Estimated by a model fitted to DFT

rhombohedral Bi(01-12) on top of rhombohedral GeTe(11-20) by ML-r2SCAN+rVV10 (remark: this method failed a lab check: work of separation) -> work of interfacial separation 0.46 J m⁻²
cubic ZrB12(111) on top of cubic Si(100) by ML-r2SCAN+rVV10 (remark: this method failed a lab check: work of separation) -> work of interfacial separation 3.11 J m⁻²